Rough figures, taken from calculations and perturbed at random

monoclinic HfO2 (P21/c), S on O's site next to Sn on Hf's site by approximate HSE (remark: a level of S_O–Sn_Hf may be missing) → (+4/+2) defect level below the bottom of the conduction band 3.7 eV